Ba3Ta2Zn0.7Cd0.3O9 (P-3m1)'s ML-estimated lattice parameter c is 6.92 ångströms.
SrNd₄Ti₄O₁₅'s ML-estimated forbidden gap is 3.69 electron volts.
CsZn₃SnH₃F₆'s ML-estimated refractive index is 1.8.
Na₂Y₃V₈Bi₃O₃₀'s ML-estimated forbidden gap is 2.57 electron volts.
TiNiAs's ML-estimated thermal conductivity is 12.6 W/mK.
Ti₀.₉₀₆₃Te₀.₁₀₀₇S₂'s ML-estimated thermal conductivity is 2.62 W/mK.
Mg₂Cr₂B₂H₂O₉'s ML-estimated bulk modulus is 181 GPa.
Yb₀.₇₅Dy₀.₂₅CrO₃'s ML-estimated forbidden gap is 2.24 electron volts.